Compound  Method  Remark  Electron barrier height [eV]
P2$_1$3 CoSi(100) on top of Cmcm Sr$_3$Sn$_2$O$_7$(100)  ML-r2SCAN+rVV10 with HSE06 band edges  this method failed a lab check  0.55